compound, method, remark, work of separation [J/m²]
rock-salt NaH (100)/rhombohedral NaHoS2 (0001) interface, ML-r²SCAN+rVV10, this method failed a lab check, 0.38
wolframite InNbO4 (010)/rhombohedral MgB9N (0001) interface, ML-r²SCAN+rVV10, this method failed a lab check, 2.17
trigonal MgO2H2 (0001)/orthorhombic CaZrO3 (100) interface, ML-r²SCAN+rVV10, this method failed a lab check, 0.65
Fm-3m LaSb(100) on C2221 Y3TaO7(010), ML-r²SCAN+rVV10, this method failed a lab check, 0.86
rhombohedral Ni3Se2 (01-12)/rhombohedral KBrO3 (11-20) interface, ML-r²SCAN+rVV10, this method failed a lab check, 0.35
cubic Si (111)/X1-La2SiO5 (010) interface, ML-r²SCAN+rVV10, this method failed a lab check, 1.33
rhombohedral Ni3S2 (10-11)/layered antiperovskite Na4OI2 (001) interface, ML-r²SCAN+rVV10, this method failed a lab check, 0.42
hexagonal SrAg5 (0001)/rhombohedral Ga2O3 (0001) interface, ML-r²SCAN+rVV10, this method failed a lab check, 1.65
Pm-3n Nb3Au(100) on P63/m Nb3S4(10-10), ML-r²SCAN+rVV10, this method failed a lab check, 2.64
Fm-3m TiC(100) on P4/nmm Bi2OS2(001), ML-r²SCAN+rVV10, this method failed a lab check, 0.75
hexagonal K3Sb (0001)/MAX-phase Ti2AlN (0001) interface, ML-r²SCAN+rVV10, this method failed a lab check, 0.92
cubic FeNi3 (100)/orthorhombic BaZnF4 (010) interface, ML-r²SCAN+rVV10, this method failed a lab check, 0.66